Surrogate-model predictions

Calculations on GaSe(0001) [P-6m2] covered by BaPd(010) [Cmcm] with surrogate r²SCAN+rVV10 (remark: this method failed a lab check: work of separation) yield a work of separation (WoS) of 0.6 J/m².
Calculations on P63/mmc NbSe2(0001) on I41/a CaMoO4(101) with surrogate r²SCAN+rVV10 (remark: this method failed a lab check: work of separation) yield a work of separation (WoS) of 0.4 J/m².
Calculations on Pm-3m MgPd(110) on Pm-3m TiIr3(110) with surrogate r²SCAN+rVV10 yield a work of separation (WoS) of 3.5 J/m².
With surrogate r²SCAN+rVV10, we obtain for HgF2(110) [Fm-3m] covered by Ti2GaC(0001) [P63/mmc] (remark: this method failed a lab check: work of separation) a work of separation (WoS) of 6.4 J/m².
Calculations on ScPt(110) [Pm-3m] covered by TiN(100) [Fm-3m] with surrogate r²SCAN+rVV10 yield a work of separation (WoS) of 1.7 J/m².
Calculations on Sb(0001) [R-3m] covered by Hf3AlN(001) [Cmcm] with surrogate r²SCAN+rVV10 yield a work of separation (WoS) of 1.7 J/m².
Calculations on Fm-3m Ag(110) on R-3m CuGaO2(01-12) with surrogate r²SCAN+rVV10 (remark: this method failed a lab check: work of separation) yield a work of separation (WoS) of 1 J/m².
Calculations on YPO4(100) with a Sr(111) overlayer with surrogate r²SCAN+rVV10 (remark: this method failed a lab check: a work of adhesion's change between two substrates) yield an interfacial cleavage energy of 1 J/m².
With surrogate r²SCAN+rVV10, we obtain for Zr3AlN(010) [Cmcm] covered by Cu(100) [Fm-3m] a work of separation (WoS) of 3.6 J/m².
Calculations on Fm-3m LiF(100) on I-42d CuGaSe2(110) with surrogate r²SCAN+rVV10 yield a work of separation (WoS) of 0.2 J/m².
With surrogate r²SCAN+rVV10, we obtain for PaAs(100) [Fm-3m] covered by Rh(110) [Fm-3m] a work of separation (WoS) of 4.4 J/m².
With surrogate r²SCAN+rVV10, we obtain for C2/c Cu6Sn5(001) on Fm-3m Pd(110) a work of separation (WoS) of 3.5 J/m².
Calculations on ZrB12(110) [Fm-3m] covered by Ni3Se2(01-12) [R32] with surrogate r²SCAN+rVV10 yield a work of separation (WoS) of 1.8 J/m².
Calculations on Nb3Si2(111) [P4/mbm] covered by In(101) [I4/mmm] with surrogate r²SCAN+rVV10 yield a work of separation (WoS) of 2.5 J/m².
With surrogate r²SCAN+rVV10, we obtain for Fm-3m PtSn2(110) on P21/m HfS3(001) (remark: this method failed a lab check: work of separation) a work of separation (WoS) of 0.4 J/m².
Calculations on P63/mmc Hf(0001) on F-43m ZrCoBi(110) with surrogate r²SCAN+rVV10 (remark: this method failed a lab check: work of separation) yield a work of separation (WoS) of 3.3 J/m².